Estimates, from a fitted model

# ML-estimated fundamental gap [eV]; ML-estimated relative permittivity; ML-estimated enthalpy of formation [eV/atom]
KN3O7Zn2: 3.32 6.0 -0.8
Zn0.04Hg1.96IO: 1.95 14.8 -0.41
CaGaNaS3: 3.63 10.4 -1.6
SrAg2SiSe4: 1.60 12.5 -0.9
CFMnO3Rb: 5.45 7.8 -2.2
ZrClO: 1.41 10.3 -2.8
LaSb3Zn3: 0.07 25.9 -0.49
ErS3Tb (space group Pnma): 2.29 18.8 -2.3
CsPbBr2.01Cl0.99: 2.48 25.3 -1.5
GePSi3: 1.01 13.6 -0.10
In2.25Cd0.5Te2Ag0.25O2: 1.01 17.0 -1.0
BaFe4Ho2O13Yb2: 2.20 26.8 -2.8
Ba3Eu2O9Ti: 3.31 30.9 -3.3
LaS3Sm: 2.16 21.1 -2.4
CsCu2S6Te: 1.82 10.1 -0.38
Y2Se2.7S0.3 (space group Fddd): 2.13 15.0 -2.2